According to an ML model of the study of adsorption in HSE06 (starting from r2SCAN's structures), the (100) surface plane of PtCo4 [#87] has a DFT-HSE06 adsorption energy of atomic fluorine of -0.67 eV.

At the ML-r2SCAN+rVV10 with HSE06 band edges level, a Mg(0001) [P63/mmc] contact on AlSb(111)A [F-43m], fit 2 (remark: this method failed a lab check) shows an n-type Schottky barrier of 0.90 eV.

At the ML-r2SCAN with HSE06 band edges level, Hf on W's site in Sr2MgWO6 [I4/m] (in the growth that favours it most) (remark: further charges may be stable) shows a defect formation enthalpy with the Fermi energy at midgap of 0.64 eV.

According to ML-r2SCAN with HSE06 band edges, AlN(0001) contacted by NiBi2 (remark: this method failed a lab check) has an n-type Schottky barrier of 2.29 eV.

At the ML-r²SCAN level, Mn2Zn2CaLa [#156] shows a bulk elastic modulus of 48.4 GPa.

According to ML-r²SCAN, Ga4Ag3O12 [#71] has a ΔHf of -0.99 eV atom⁻¹.

According to ML-r2SCAN+rVV10, amorphous Zn77Ti23 oxide (remark: a learned potential made the glass) has a density ρ of 5.17 g cm⁻³.

At the ML-HSE06 + spin-orbit coupling level, the Si/SiGe (Ge content 53.125%) interface grown on GaAs(110) (remark: this method failed a lab check) shows an Ev(Si) - Ev(Si0.46875Ge0.53125) of -0.28 eV.